# Output of a DFT surrogate for possibly hypothetical materials

Ca5(SbO4)3F [P63/m], F and O on each other's sites, charge: 0 | ML-r2SCAN | close anti-site pair energy 1.53 eV
Sn$_{2}$La$_{4}$MnGeO$_{10}$ [R$\bar{3}$] | ML-HSE06, on the structure from r2SCAN+U | ion-clamped dielectric constant 5.08
NaSrBr$_{3}$ [C2/c] | ML-r2SCAN+rVV10 | CBM effective mass 0.37 m₀
Au$_{3}$V gate electrode on amorphous Al$_{2}$O$_{3}$ | ML-r2SCAN (remark: a learned potential made the glass; this method failed a lab check) | effective gate work function φ$_{m}$,eff 4.64 eV